Surrogate-model predictions (not first-principles results).

We ran ML-r2SCAN on AlGaAs2(110) contacted by Ba and found that its specific interfacial energy is -1.78 J m-2.

When diamond(100) contacted by ScSi is calculated with ML-r2SCAN, the specific interfacial energy is 3.27 J m-2.

When Ga2AsP(001) contacted by CaSi is calculated with ML-r2SCAN, the specific interfacial energy is -0.43 J m-2.

We ran ML-r2SCAN on AlP(001) contacted by Au3In and found that its specific interfacial energy is 0.51 J m-2.

When 3C-SiC(110) contacted by Ta2AlC is calculated with ML-r2SCAN, the specific interfacial energy is 1.70 J m-2.

When YGa on GaN(000-1) is calculated with ML-r2SCAN, the specific interfacial energy is 0.74 J m-2.

We ran ML-r2SCAN on Ga2AsP(110) contacted by ScIn3 and found that its specific interfacial energy is 0.42 J m-2.

When β-Ga2O3(001) contacted by Y5Si3 is calculated with ML-r2SCAN, the specific interfacial energy is -3.93 J m-2.

We ran ML-r2SCAN on BeTe(001) contacted by CrSi and found that its specific interfacial energy is 1.96 J m-2.

When GaN(0001) contacted by Gd3Si5 is calculated with ML-r2SCAN, the specific interfacial energy is 0.52 J m-2.

We ran ML-r2SCAN on GaN(0001) contacted by PtSi and found that its specific interfacial energy is 1.01 J m-2.

When CdZnTe2(001) contacted by RhSi is calculated with ML-r2SCAN, the specific interfacial energy is 1.30 J m-2.

When ZnO(10-10) contacted by ZrAg is calculated with ML-r2SCAN, the specific interfacial energy is -2.76 J m-2.

When InGaP2(001) contacted by Pd2B is calculated with ML-r2SCAN, the specific interfacial energy is 0.47 J m-2.

We ran ML-r2SCAN on ErPt2 on ZnSe(110) and found that its specific interfacial energy is 0.19 J m-2.

We ran ML-r2SCAN on Pt2Ge on Cd2SeTe(001) and found that its specific interfacial energy is 0.70 J m-2.

We ran ML-r2SCAN on α-Ga2O3(0001) contacted by Au3Cu and found that its specific interfacial energy is 1.35 J m-2.

When AlN(000-1) contacted by ZrGe2 is calculated with ML-r2SCAN, the specific interfacial energy is 1.79 J m-2.

When InGaP2(110) contacted by LaIr5 is calculated with ML-r2SCAN, the specific interfacial energy is -0.83 J m-2.

We ran ML-r2SCAN on Si(111) contacted by RhO2 and found that its specific interfacial energy is -6.57 J m-2.

When AlGaN2(10-10) contacted by OsO2 is calculated with ML-r2SCAN, the specific interfacial energy is -0.21 J m-2.

When Cu2As on Si(110) is calculated with ML-r2SCAN, the specific interfacial energy is 0.47 J m-2.

When c-BN(001) contacted by PtPb4 is calculated with ML-r2SCAN, the specific interfacial energy is 4.92 J m-2.

When Ga2AsSb(001) contacted by NbS is calculated with ML-r2SCAN, the specific interfacial energy is 0.23 J m-2.

We ran ML-r2SCAN on InP(100) contacted by HfMo2 and found that its specific interfacial energy is -0.10 J m-2.

When ZnTe(001) contacted by IrSn2 is calculated with ML-r2SCAN, the specific interfacial energy is 0.90 J m-2.

We ran ML-r2SCAN on ZnSe(001) contacted by BeAu and found that its specific interfacial energy is 0.67 J m-2.

When Hf5Ge3 on InP(001) is calculated with ML-r2SCAN, the specific interfacial energy is -0.09 J m-2.

When Ge(100) contacted by GdB2 is calculated with ML-r2SCAN, the specific interfacial energy is 0.35 J m-2.

When BAs(001) contacted by Ni is calculated with ML-r2SCAN, the specific interfacial energy is 1.02 J m-2.

When Ge(110) contacted by MgEr is calculated with ML-r2SCAN, the specific interfacial energy is -1.75 J m-2.

When CdTe(001) contacted by TaS2 is calculated with ML-r2SCAN, the specific interfacial energy is 0.32 J m-2.